Machine-learning estimates, not calculations

ScSi (010) deposited on LaMg (110); ML-predicted r²SCAN+rVV10; interfacial work of separation: 1.64 J/m2
Al(001) on CaTiO3(001) (orthorhombic perovskite structure); ML-predicted r²SCAN+rVV10 (remark: this method failed a lab check: a work of adhesion's change between two substrates); interfacial work of separation: 1.1 J/m2
Cmc21 Ag2GeS3(100) on C2/c LuNbO4(110); ML-predicted r²SCAN+rVV10; interfacial work of separation: 0.62 J/m2
Pt(001) on In2O3(11−20) (corundum structure); ML-predicted r²SCAN+rVV10 (remark: this method failed a lab check: a work of adhesion's change between two substrates); interfacial work of separation: 1.72 J/m2
I4/mmm TiAl3(001) on P-3m1 MgBr2(0001); ML-predicted r²SCAN+rVV10 (remark: this method failed a lab check: work of separation); interfacial work of separation: 0.37 J/m2
Fm-3m Ca(100) on Fm-3m Cu(110); ML-predicted r²SCAN+rVV10; interfacial work of separation: 2.26 J/m2
Pd (111) deposited on cubic GaN (111)A; ML-predicted r²SCAN+rVV10 (remark: this method failed a lab check: work of separation); interfacial work of separation: 3.76 J/m2
P4/mmm Ba2Nb5O9(001) on Fm-3m SrF2(111); ML-predicted r²SCAN+rVV10 (remark: this method failed a lab check: work of separation); interfacial work of separation: 0.7 J/m2